Estimates, from a fitted model

# ML-estimated bulk modulus [GPa]; ML-estimated Debye temperature Θ_D [kelvin]; ML-estimated total thermal conductivity [W/(m K)]; ML-estimated volume per atom [Å³]
BH2 = 7.0, 308, 6.5, 9.76
Na2Cd2S3 = 35.9, 244, 1.58, 23.3
ScIO = 39.8, 247, 4.04, 22.6
Cs3Zr2F9 = 22.1, 204, 1.08, 19.52
Ba2SrAl2H12 = 38.6, 370, 2.65, 12.61
Pt0.02Ag0.98 = 107, 228, 358, 16.97
B0.67C0.27N0.73 = 118, 972, 80, 9.19
LaAl0.945Ir0.105Ge0.96 = 80, 326, 2.30, 23.0
Fe0.94Cu0.06Sb2O4 = 47.5, 259, 2.50, 15.59
Be2SnO4 (R-3) = 190, 658, 12.2, 9.50
Cr0.79Pd0.21 (Im-3m) = 170, 420, 11.3, 13.09
Mg7Ni2Sb2O14 = 163, 620, 3.98, 10.28
Pt2Mo3N (P4132) = 380, 402, 6.4, 13.35
RuZnS3 = 95, 340, 3.44, 17.13
PtYS2 = 86, 233, 12.4, 21.4
HoCuO3 = 147, 421, 4.78, 11.82
LiLuTa = 61, 200, 16.2, 21.6
Tb(AgS)3 = 62, 203, 0.498, 21.0
Mn2SiH2O5 (Imm2) = 78, 475, 2.89, 10.47
Ca3Mn4Zn3Si8O26 = 112, 518, 2.37, 12.03
Sr12P6W2O7 = 65, 293, 1.68, 22.0
MgCo6CuSb6P4 = 120, 388, 3.08, 16.70
Ir2Pb3O7 (I4/mmm) = 137, 253, 2.59, 13.92
LaSb12Pd4 = 82, 219, 5.8, 24.7